Estimates for ideal, clean interfaces

Compound; Functional; Remark; Result
Nb₃Al₂C(110) covered by Cu(110); ML-predicted r2SCAN+rVV10; -; separation work 3.5 J m-2
film of Bi(0001) on Al-terminated Ta₂AlC(0001) (211 MAX type); ML-predicted r2SCAN+rVV10; this method has passed no lab check, and failed one on pairs that react; ideal work of separation (W_sep) 1 J m-2
Bi₂Te₃(0001) covered by Nb₃Ge(111); ML-predicted r2SCAN+rVV10; this method failed a lab check: work of separation; separation work 2.2 J m-2
BaMg₂As₂(0001) covered by TiRu(111); ML-predicted r2SCAN+rVV10; this method failed a lab check: work of separation; separation work 3.1 J m-2